# Output of a DFT surrogate for possibly hypothetical materials

[ML-HSE] SrHClF2 in P21/m: reflectivity below the band gap = 0.0466
[ML-HSE] Ba1 K1 O6 Po1 Sc1 in R-3m, No. 166: reflectivity below the band gap = 0.117
[ML-HSE] NiMoON2 in P-3m1: reflectivity below the band gap = 0.251
[ML-HSE] K2BeF4 in Pnma: reflectivity below the band gap = 0.0261
[ML-r2SCAN+U and HSE06] barium strontium manganese oxide BaSr2MnO5 in I4/mcm, No. 140: reflectivity below the band gap = 0.114
[ML-HSE] RaH2S4O14 in P21/c: reflectivity below the band gap = 0.0423
[ML-r2SCAN and r2SCAN+rVV10] C16H10N4O2 in P1, No. 1: reflectivity below the band gap = 0.083
[ML-HSE] Br1 Cl7 Ti3 in P1, No. 1: reflectivity below the band gap = 0.104
[ML-r²SCAN] yttrium scandium niobium oxide YScNb2O8 in I-4m2, No. 119: reflectivity below the band gap = 0.122
[ML-HSE] K8Na14BeAl7H45 in P-1: reflectivity below the band gap = 0.0639
[ML-r²SCAN] Ba2 Ga2 Mg1 O6 in R-3m, No. 166: reflectivity below the band gap = 0.093
[ML-HSE] B2 Mn1 S9 Y2 Zr1 in Imm2, No. 44: reflectivity below the band gap = 0.200
[ML-HSE] strontium titanium oxide SrTi4O8 in C2/m, No. 12: reflectivity below the band gap = 0.123
[ML-r2SCAN and PBEsol+U] As5 B8 P2 Sb1 in Pm, No. 6: reflectivity below the band gap = 0.274
[ML-HSE] F6 Si1 V1 in R-3, No. 148: reflectivity below the band gap = 0.0319
[ML-r²SCAN] RbGa(CO3)F in P-62m: reflectivity below the band gap = 0.0501
[ML-HSE] cesium rubidium lanthanum chloride Cs3Rb9La4Cl24 in R-3, No. 148: reflectivity below the band gap = 0.0491
[ML-r2SCAN and HSE06] Ag1 F6 Si1 in Cmm2, No. 35: reflectivity below the band gap = 0.0472
[ML-HSE] Ba1 O6 P1 Sb1 in Pnnm, No. 58: reflectivity below the band gap = 0.071
[ML-r²SCAN] Mn3 O6 S2 Sr2 Zr1 in C2/m, No. 12: reflectivity below the band gap = 0.173
[ML-HSE] CaSbF5 in Pbcm: reflectivity below the band gap = 0.0467
[ML-r2SCAN and HSE06] silver gallium aluminum oxide Ag8GaAl7O16 in C2/m, No. 12: reflectivity below the band gap = 0.136
[ML-HSE] Ge3 Hg2 O9 Pb1 in Pc, No. 7: reflectivity below the band gap = 0.102
[ML-r²SCAN] O8 Pb1 Si2 Ti1 in P312, No. 149: reflectivity below the band gap = 0.117